ML-hybrid DFT (HSE06) gives the (001) surface of BaTbAgS3 in C2/m (from the bulk band edges) (remark: 4f levels left out) an IP of 4.6 eV. ML-hybrid DFT (HSE06) gives a (111) slab of Ca3MgSe4 in P4/mmm (from the bulk band edges) an IP of 5.2 eV. ML-r²SCAN+rVV10 gives the (112) surface of GaGe2Bi2BS8 in P-1 (from the bulk band edges) an IP of 5.8 eV. ML-hybrid DFT (HSE06) predicts that a (100) slab of MgCr2Ga2SnSe9 in P2_1/c (from the bulk band edges) has an IP of 6.1 eV.